Values estimated by a neural network:

Task: estimate the ML-r²SCAN+rVV10 result for orthorhombic TiSi(001) on top of cubic C(100) (remark: this method failed a lab check).
Answer: W_sep 3.5 J m-2

Q: What does ML-r²SCAN+rVV10 give for Fm-3m Cu(110) on I4/mmm Sr3Ti2O7(001), fit 2 (remark: this method failed a lab check)?
A: The W_sep is 1.1 J m-2.

Task: estimate the ML-r²SCAN+rVV10 result for hexagonal Ru(0001) on top of perovskite LaRhO3(100), fit 3 (remark: this method failed a lab check).
Answer: W_sep 2.8 J m-2

Task: estimate the ML-r²SCAN+rVV10 result for monoclinic TaTe2(20-1) on top of cubic HfN(100) (remark: this method failed a lab check).
Answer: W_sep 1.5 J m-2

Task: estimate the ML-r²SCAN+rVV10 result for cubic BaZrO3(110) on top of C-type Lu2O3(110) (remark: this method failed a lab check).
Answer: W_sep 1.7 J m-2

Task: estimate the ML-r²SCAN+rVV10 result for P-6m2 WN(0001) on Pm-3m BaZrO3(100) (remark: this method failed a lab check).
Answer: W_sep 2.4 J m-2

Q: What does ML-r²SCAN+rVV10 give for cubic MnO(100) on top of rhombohedral Bi2Te2Se(0001) (remark: this method failed a lab check)?
A: The W_sep is 0.4 J m-2.

Task: estimate the ML-r²SCAN+rVV10 result for hexagonal Nb2GaC(0001) on top of rhombohedral PdCoO2(01-12) (remark: this method failed a lab check).
Answer: W_sep 4.1 J m-2